Surrogate-model predictions

Q: What does ML-HSE06 give for one Mg atom in place of a host B atom and the Y-on-B substitution on neighbouring sites in bulk hexagonal BN?
A: The binding energy of the complex formed via Mg_B(+1) + Y_B(+1) → Mg_B–Y_B(+2) is 1.17 eV.

Task: estimate the ML-predicted HSE06 result for B on In's site next to F on O's site in bixbyite In2O3.
Answer: charge-neutral pair binding energy 0.62 eV